For NiOF, the room-temperature ML-estimated elastic constant C33 is 273 gigapascals.
For CsCd0.1Ni0.9Cl3, the room-temperature ML-estimated elastic constant C33 is 64 gigapascals.